A fitted model's guesses for possibly hypothetical materials:

ML-r2SCAN+rVV10 run on Ba₆PtPd (space group I4mm) finished: transverse sound speed = 1.3 km/s